At the ML-DFT (r2SCAN) level, CdPtV₂O₈ (P3̄m1, no. 164) shows an average electron effective mass of 3.0 m0. According to ML-DFT (r2SCAN), Ni2HIr4W (P-6m2) has an enthalpy of formation of -0.06 eV atom⁻¹. According to ML-r²SCAN+U, InAsO₃ (R3c, no. 161) has a bulk modulus of 64 GPa. According to ML-DFT (r2SCAN), amorphous Al59Ta33Si8 oxide (remark: a learned potential made the glass) has an energy of formation per atom of -3.04 eV atom⁻¹. At the ML-DFT (r2SCAN) level, CaYO₂At (Cmcm, no. 63) shows an enthalpy of formation of -3.05 eV atom⁻¹. According to ML-r²SCAN+U, Mn(BF4)F (C2/c) has a shear modulus μ of 12.2 GPa. At the ML-DFT (r2SCAN) level, CaGaMoN3 (P63/mmc) (remark: without LO-TO splitting) shows a highest optical phonon frequency at Γ of 779 cm^-1. According to ML-DFT (r2SCAN), amorphous HfSiO₄ with a WPb metal gate (remark: a learned potential made the glass) has an unrelaxed work of separation of 0.21 J m-2. At the ML-PBEsol+U level, BaZr₂O₅ (Pnma, no. 62) (remark: without LO-TO splitting) shows a highest optical phonon frequency at Γ of 778 cm^-1. At the ML-r²SCAN+rVV10 level, MgGe₂Se₅ (Pnma, no. 62) shows an enthalpy of formation of -0.54 eV atom⁻¹. At the ML-DFT (PBEsol) level, Ba5Sm2Rh (C2/m) shows an enthalpy of formation of -0.09 eV atom⁻¹. According to ML-vdW-DF3-opt2, Hf₃ZrNi₁₅B₆Ir₈ (Fm3̄m, no. 225) has an enthalpy of formation of -0.46 eV atom⁻¹.